crystal & functional & remark & tensile modulus [GPa] \\
\hline
glassy Si–Y–O (25.5 at.% Si, 9.4 at.% Y and 65.1 at.% O) & ML-r2SCAN+rVV10 & a learned potential made the glass & 76 \\
amorphous Ta74Mo26 oxide & ML-r2SCAN+rVV10 & a learned potential made the glass & 76 \\
glassy Hf–Si–Ti–O (12.3 at.% Hf, 12 at.% Si, 9 at.% Ti and 66.7 at.% O) & ML-r2SCAN+rVV10 & a learned potential made the glass & 100 \\
amorphous Zn75In21As4 oxide & ML-r2SCAN+rVV10 & a learned potential made the glass & 94 \\
glassy Nb–Ca–La–O (17 at.% Nb, 10.6 at.% Ca, 7.8 at.% La and 64.7 at.% O) & ML-r2SCAN+rVV10 & a learned potential made the glass & 74 \\
glassy BC:H (34 at.% B, 29 at.% C and 37 at.% H, density 1.384 g/cm³) & ML-r2SCAN+rVV10 & a learned potential made the glass & 63 \\
glassy Ta–Pb–Al–O (19.2 at.% Ta, 9.6 at.% Pb, 5.5 at.% Al and 65.8 at.% O) & ML-r2SCAN+rVV10 & a learned potential made the glass & 64 \\
amorphous Mo97Sc3 oxide & ML-r2SCAN+rVV10 & a learned potential made the glass & 41.2 \\
glassy P–Al–Si–O (13 at.% P, 12.6 at.% Al, 7.7 at.% Si and 66.7 at.% O) & ML-r2SCAN+rVV10 & a learned potential made the glass & 67 \\
glassy La–Nb–O (19 at.% La, 15 at.% Nb and 66 at.% O) & ML-r2SCAN+rVV10 & a learned potential made the glass & 77 \\
melt-quenched amorphous WPtNiSi (atomic ratio W:Pt:Ni:Si = 58:14:6:22) & ML-r²SCAN & a learned potential made the glass; the modulus is about 15% above a fully relaxed glass's & 203 \\
glassy BiSeS (atomic ratio Bi:Se:S = 8:11:81) & ML-r2SCAN+rVV10 & a learned potential made the glass & 11.3 \\